ML estimates (not calculations)

formula & space group & case & functional & E$_{vac}$ − E$_{VBM}$ [eV] \\
\hline
zinc manganese sulfide (ZnMnS$_{2}$) & P$\bar{4}$m2, tetragonal & (001)-oriented surface, from the bulk band edges & ML-HSE06 & 6.65 \\